Estimates for ideal, clean interfaces

ML-estimated r²SCAN+rVV10 run on tetragonal GeO2 (100)/Ba3TiS5 (001) interface finished: work of separation = 0.91 J/m²
ML-estimated r²SCAN+rVV10 run on Pm-3m YPt3(111) on P4/mbm Hf3Ge2(110) finished: work of separation = 4.22 J/m²
ML-estimated r²SCAN+rVV10 run on Y2BiO2 (001)/ThIr5 (10-10) interface finished: work of separation = 3.67 J/m²
ML-estimated r²SCAN+rVV10 run on NiB (111)/BaCu4S3 (010) interface (remark: this method failed a lab check: work of separation) finished: work of separation = 0.64 J/m²
ML-estimated r²SCAN+rVV10 run on Os (0001)/LaRu2 (100) interface finished: work of separation = 4.12 J/m²
ML-estimated r²SCAN+rVV10 run on Bi(0001) on Pd-ended PdCoO2(0001) (delafossite structure) (remark: this method has passed no lab check, and failed one on pairs that react) finished: work of separation = 2.61 J/m²
ML-estimated r²SCAN+rVV10 run on P4/mbm YB4(110) on P-3m1 Sc2C(01-11) finished: work of separation = 3.47 J/m²
ML-estimated r²SCAN+rVV10 run on Pd3Sn (111)/RbSmO2 (0001) interface (remark: this method failed a lab check: work of separation) finished: work of separation = 0.49 J/m²